KAg<sub>2</sub>GaF<sub>6</sub> [P2<sub>1</sub>] was studied in ML-r2SCAN shifted to the HSE06 gap + spin-orbit coupling, where its ideal solar cell efficiency for a 0.5 μm thick absorber with direct absorption only equals 0.4 %.
Within ML-r2SCAN+rVV10 shifted to the HSE06 gap, Ba<sub>8</sub>Sr<sub>4</sub>As<sub>6</sub>O<sub>3</sub> [P4] is found to have an ideal solar cell efficiency for a 0.5 μm thick absorber with direct absorption only of 31.3 %.
Within ML-r2SCAN shifted to the HSE06 gap, Y<sub>2</sub>CuZrS<sub>6</sub> [P2<sub>1</sub>/c] is found to have an ideal solar cell efficiency for a 0.5 μm thick absorber with direct absorption only of 26.9 %.
Within ML-r2SCAN shifted to the HSE06 gap, KGa<sub>2</sub>P<sub>5</sub>O<sub>16</sub> [Pc] is found to have an ideal solar cell efficiency for a 0.5 μm thick absorber with direct absorption only of 0.0 %.